Neural-network predictions for real and hypothetical materials.

ML-RPBE run on bismuth tin silicide Bi6Sn2Si (space group P-62m), (10-10) slab finished: adsorption energy of O by RPBE = 0.3 eV
an ML model of the study of adsorption in HSE06 (starting from r2SCAN's structures) run on Ti6Co intermetallic (space group R-3m), (0001) slab finished: adsorption energy of CH3 by HSE06 = -0.4 eV
ML-r²SCAN run on scandium zinc nitride Sc3ZnN (space group Cmcm), (130) slab finished: adsorption energy of H by r2SCAN = -1.3 eV
an ML model of the study of adsorption in HSE06+D4 (starting from r2SCAN's structures) run on lanthanum sulfide La2S3 (space group C2/m), (311) slab finished: adsorption energy of S by HSE06+D4 = -0.1 eV